Estimates for ideal, clean interfaces

When the tetragonal CuAu(101)/rhombohedral PdCoO2(01-12) interface is calculated with ML-estimated r2SCAN+rVV10, the work of interfacial separation is 1.84 J m⁻².